Calculated results with some random noise added

Crystal; Case; Functional; Fixed-charge binding energy for Sr_Hf(-2) + Sr_Hf(-2) → Sr_Hf–Sr_Hf(-4) [eV]
polar orthorhombic HfO2; complex of substitutional Sr on the Hf sublattice and a Sr_Hf substitution; approximate HSE06; 0.11